Predictions of a model fitted to DFT.

With ML-r2SCAN meta-GGA, we obtain for Chevrel phase LiMo6S8 an elastic modulus c13 of 50 GPa.

With ML-r2SCAN meta-GGA, we obtain for TiSn2Al in I-4m2 an elastic modulus c13 of 51 GPa.

Calculations on Fe2CoCuIr4 in R-3m with ML-r2SCAN meta-GGA yield an elastic modulus c13 of 153 GPa.

With ML-r²SCAN+U, we obtain for AcCrO4 in I41/amd an elastic modulus c13 of 77 GPa.

With ML-r2SCAN meta-GGA, we obtain for MgIn2TiO6 in P2_1/c an elastic modulus c13 of 113 GPa.

Calculations on Cu2Ni3Ag6Ru2Pb in P2_1/m with ML-r2SCAN meta-GGA yield an elastic modulus c13 of 97 GPa.

Calculations on LuCu3GeSi3 in Pmm2 with ML-r2SCAN meta-GGA yield an elastic modulus c13 of 83 GPa.

Calculations on In8CoSi2Pd2Ru in P1 with ML-r2SCAN meta-GGA yield an elastic modulus c13 of 59 GPa.